Estimates for ideal, clean interfaces

Compound, Functional, Work of interfacial separation [J m-2]
MnF2(100)/SnO2(100), surrogate r2SCAN+rVV10, 2.1